ZrCuSb13Rh15 (space group P-62m) by ML-r2SCAN => spin polarization at the Fermi level 4 %
CuSr2Sb2 (space group C2/m) by ML-r2SCAN => spin polarization at the Fermi level 6 %